Estimates for ideal, clean interfaces

Formula & Functional & Remark & Result \\
\hline
MgTe (112̄0)/K₂Pt (110) stack & ML-r2SCAN+rVV10 & - & work per unit area to separate the interface into two free surfaces 0.58 J m⁻² \\
Zr (0001)/Hf₂S (101̄0) stack & ML-r2SCAN+rVV10 & - & work per unit area to separate the interface into two free surfaces 3.16 J m⁻² \\
Hf₃AlN (021)/TiH₂ (101) stack & ML-r2SCAN+rVV10 & - & work per unit area to separate the interface into two free surfaces 2.96 J m⁻² \\
rock-salt NbN (100)/BAsO₄ (100) stack & ML-r2SCAN+rVV10 & this method failed a lab check: work of separation & work per unit area to separate the interface into two free surfaces 1.07 J m⁻² \\
As₂Te₃ (001)/AlGaN₂ (100) [wurtzite (11-20)] stack & ML-r2SCAN+rVV10 & - & work per unit area to separate the interface into two free surfaces 0.71 J m⁻² \\
TaGe₂ (101̄1)/MgAu (110) stack & ML-r2SCAN+rVV10 & - & work per unit area to separate the interface into two free surfaces 1.94 J m⁻² \\
TiAl (110)/TmAu (100) stack & ML-r2SCAN+rVV10 & - & work per unit area to separate the interface into two free surfaces 2.82 J m⁻² \\
Os (0001) coating on B-type pentoxide-type Nb₂O₅ (100) & ML-r2SCAN+rVV10 & this method failed a lab check: a work of adhesion's change between two substrates & reversible work per unit area to separate the interface into two free surfaces 1.54 J m⁻² \\
P63/mmc Hf(0001) on Fm-3m BaO(100) & ML-r2SCAN+rVV10 & this method failed a lab check: work of separation & work per unit area to separate the interface into two free surfaces 1.49 J m⁻² \\
AuZn (111)/BaF₂ (111) stack & ML-r2SCAN+rVV10 & this method failed a lab check: work of separation & work per unit area to separate the interface into two free surfaces 0.86 J m⁻² \\
GaP (111)A/hexagonal BN (0001) stack & ML-r2SCAN+rVV10 & - & work per unit area to separate the interface into two free surfaces 0.39 J m⁻² \\
Fm-3m Co2FeAl(100) on P63/mmc Ru(10-10) & ML-r2SCAN+rVV10 & - & work per unit area to separate the interface into two free surfaces 4.98 J m⁻² \\